- TaNiPO6 (P-1): ML-PBEsol+U electronic dielectric constant 4.29